Estimates from a network trained on simulations for possibly hypothetical materials (not simulated directly):

[ML-r2SCAN] triclinic Hf9Sc4Mn3Ir6Rh3 [No. 2]: L* = 76.3
[ML-r2SCAN with HSE06 band edges] triclinic LiMgAlP2 [No. 1], silicon replacing phosphorus, Δμ at the growth limit of lowest defect ΔHf (remark: further charges may be stable): defect formation energy ΔHD,q (q = -1, EF = EV) = 2.48 eV
[ML-r2SCAN] monoclinic MgMn2NbIn2Ag9 [No. 5]: longitudinal sound velocity = 3.90 km s⁻¹
[ML-r2SCAN+rVV10] cubic La11Mn3SiN16 [No. 216]: cohesive energy per atom = 5.87 eV atom⁻¹